ML estimates for materials that may not exist (not first-principles results).

* ordered Mg0.5Cd0.5Mn3Br6.5Cl1.5 (space group Cm, no. 8): ML-r2SCAN+U+rVV10 shifted to the HSE06 gap V_d 29.2